Estimated by a model fitted to DFT

According to ML-r2SCAN+rVV10, rock-salt LiH(100) covered by PbFCl-type BaHBr(001) has a work of separation of 0.2 J/m². At the ML-r2SCAN+rVV10 level, orthorhombic PdSi(111) covered by hcp Er(0001) shows a work of separation of 3.52 J/m².